# Surrogate-model predictions for possibly hypothetical materials (not first-principles results)

- Y₂MnSi₃ (space group P2): ML-r2SCAN unscreened plasma energy of free electrons 2.01 eV